At the ML-r2SCAN meta-GGA level, C2 Ge1 Hg1 Li2 in I-42d, No. 122 shows an electronic permittivity by r2SCAN of 10.4.
According to ML-HSE06 + SOC, the junction between AlAsSb (Sb fraction 0.3125) and InGaP (In fraction 0.75), (001) orientation, at the in-plane lattice constant of InP (remark: this method failed a lab check) has an electron barrier from the first layer into the second of -0.43 eV.
According to ML-r2SCAN meta-GGA, Ba9In11As4P13 in P1 has a mean lattice thermal conductivity with one isotope of each element at 300 K by the Boltzmann equation in r2SCAN of 1.20 W/(m K).
At the ML-HSE06 hybrid DFT level, K2SrMn2O4 in C2/m shows a predicted band gap of 2.70 eV.
According to ML-r²SCAN+U, the (100) face of zinc iron vanadium oxide ZnFeV<sub>2</sub>O<sub>7</sub> in P2/c, No. 13 (from the bulk band edges) has an ionization energy of 5.34 eV.
At the ML-r²SCAN+rVV10 level, Ge5SeTe4 in P21/c shows a predicted band gap of 0.36 eV.
At the ML-r²SCAN+rVV10 with HSE06 band edges level, CrCl<sub>3</sub>(0001) [R-3] covered by SrTa<sub>2</sub>O<sub>6</sub>(001) [Pnma] shows a valence offset (film less substrate) of 0.79 eV.
According to ML-HSE06 hybrid DFT, the (01-18) face of strontium calcium cadmium oxide SrCaCd<sub>2</sub>O<sub>4</sub> in R-3m, No. 166 (from the bulk band edges) has an ionization energy of 5.15 eV.